# ML estimates for real and hypothetical materials

Crystal  Space group  Case  Theory  Remark  Result
NiSn2  I4/mcm  (110) surface  ML-RPBE  -  adsorption energy of H by RPBE -0.05 eV
Al8Te11Ir8Se11  P1  -  ML-r2SCAN+rVV10  -  shear modulus 39.1 GPa
Pnma PtSi(101) on Cmc21 Si2N2O(100)  -  -  ML-r2SCAN+rVV10  this method failed a lab check  work of separation 2.42 J/m²
K2PtF6  P-3m1  -  ML-r2SCAN  -  formation energy -2.40 eV per atom